Predictions of a model fitted to DFT for materials that may not exist.

LiFe2O3 [Pnna] / ML-r2SCAN+U / estimated energy band gap: 1.26 eV
Sr4CaSi2 [Pnma] / ML-r2SCAN meta-GGA / estimated energy band gap: 0.00 eV
Gd2BaO4 [C2/m] / ML-r2SCAN meta-GGA / estimated energy band gap: 3.54 eV
Dy3Au2Ga3 [Cmcm] / ML-r2SCAN meta-GGA (remark: 4f levels left out) / estimated energy band gap: 0.00 eV